Surrogate-model predictions

{"compound": "alpha-quartz SiO2", "system": "Sb_Si-V_Si pair", "method": "surrogate HSE06", "fixed-charge binding energy for Sb_Si(-1) + v_Si(-2) → Sb_Si–v_Si(-3) [eV]": 3.12}
{"compound": "4H-SiC", "space_group": "P63mc", "system": "As_C-V_C complex", "method": "ML-predicted HSE06", "remark": "shallow levels aren't counted", "transition level above valence band (+2/+1) [eV]": 1.09}
{"compound": "monoclinic HfO2", "space_group": "P21/c", "system": "La substituting for Hf next to a F_i interstitial", "method": "ML-HSE06", "remark": "shallow levels aren't counted", "ε(0/-2) referenced to the valence band edge [eV]": 1.69}
{"compound": "α-Al2O3", "system": "first-neighbour pair formed by N on the O sublattice and Ag occupying one Al site", "method": "estimated HSE06", "neutral-state association energy [eV]": 1.82}
{"compound": "monoclinic ZrO2", "space_group": "P21/c", "system": "single F atom replacing O next to O occupying one Zr site", "method": "ML-HSE06", "remark": "shallow levels aren't counted", "transition level above valence band (+2/+1) [eV]": 1.31}
{"compound": "wurtzite GaN", "space_group": "P63mc", "system": "tantalum atom occupying a gallium site beside a B_Ga substitution", "method": "surrogate HSE06", "pair binding energy (B_Ga(0) + Ta_Ga(+1) → B_Ga–Ta_Ga(+1)) [eV]": 0.27}